The following values are all machine-learning estimates of the named functional's results, rather than calculations or measurements. Some random noise has been added.

In the estimated r2SCAN description of the BeAu/Si(111) interface with an interstitial Fe atom (remark: an idealized interface), the energy of segregation (dopant at the optimal interface site minus dopant in the semiconductor) is -1.93 eV.
With estimated r2SCAN, the segregation energy (minimum dopant energy over interface sites minus its energy within the semiconductor) for a single Mo interstitial at the amorphous Zr0.9Y0.1O1.95/Si(001) interface (remark: an idealized interface; a learned potential made the glass) is about 0.1 eV.
We report the estimated r2SCAN best-site segregation energy (interface minus semiconductor interior) for the PdSi (MnP type)/Si(110) interface with an interstitial Co atom (remark: an idealized interface) as -1.7 eV.
Based on estimated r2SCAN, the minimum segregation energy (interface minus semiconductor interior, at the most favourable site) for interstitial H at the boundary between Ge(001) and a film of Ca (remark: an idealized interface) is estimated at about -1.2 eV.
According to estimated r2SCAN, the energy of segregation (dopant at the optimal interface site minus dopant in the semiconductor) for a single Ta interstitial where ScIr (relaxed from COD 1537629) meets Si(110) (remark: an idealized interface) equals about -1.8 eV.
